| compound | symmetry | system | functional | result |
|---|---|---|---|---|
| Bi3Fe3TeO11 | Cmmm | - | ML-r2SCAN+U | bulk modulus K 134 GPa |
| Al2HgBa3O5Te | P213 | temperature: 300 | ML-DFT-r2SCAN | κ_L (avg., isotopically pure, 300 K, r2SCAN-BTE) 1.1 W/mK |